Approximate values: calculated results with some random noise added.

Estimated conduction band offset (InAs0.4375P0.5625 relative to In0.4375Ga0.5625As) for the Ga0.5625In0.4375As/InP0.5625As0.4375 heterojunction (substrate: InP(001)) (approximate HSE06 + spin-orbit coupling): 0.0 eV.
The short answer is that the approximate HSE06 + spin-orbit coupling conduction band offset (GaP relative to Al0.375Ga0.625P) for the Ga0.625Al0.375P/gallium phosphide heterojunction (substrate: Al0.375Ga0.625P(001)) is 0.30 eV.
If approximate HSE06 + spin-orbit coupling is used for the Mg0.5Hg0.5Te/Mg0.875Hg0.125Te heterojunction (substrate: CdTe(001)), the resulting conduction band offset (Hg0.125Mg0.875Te relative to Hg0.5Mg0.5Te) is 1.0 eV.
This section concerns β-AlIn0.25Ga0.75O3/β-Al0.75Ga1.25O3 on β-Al0.75Ga1.25O3(001), whose conduction band offset (β-Al0.75Ga1.25O3 relative to β-AlIn0.25Ga0.75O3) in approximate dielectric-dependent hybrid + spin-orbit coupling is 0.4 eV.
For a system consisting of the InP0.0625As0.9375/In0.8125Al0.1875As0.6875P0.3125 heterojunction (substrate: GaSb(001)), the approximate HSE06 + spin-orbit coupling conduction band offset (In0.8125Al0.1875As0.6875P0.3125 relative to InAs0.9375P0.0625) is about 0.42 eV.
The approximate HSE06 + spin-orbit coupling data give the conduction band offset (In0.125Al0.875As0.8125P0.1875 relative to In0.6875Al0.3125As0.1875P0.8125) for the In0.6875Al0.3125As0.1875P0.8125/In0.125Al0.875As0.8125P0.1875 heterojunction (substrate: GaAs(001)) as about -0.44 eV.
If approximate HSE06 + spin-orbit coupling is used for the Al0.0625In0.9375P/Al0.4375In0.5625As heterojunction (substrate: InP(001)), the resulting conduction band offset (In0.5625Al0.4375As relative to In0.9375Al0.0625P) is -0.01 eV.
The value we adopt for the approximate HSE06 + spin-orbit coupling conduction band offset (Si0.75Ge0.15625Sn0.09375 relative to Ge) of Ge/Si0.75Ge0.15625Sn0.09375 on Ge(001) is about -0.48 eV.
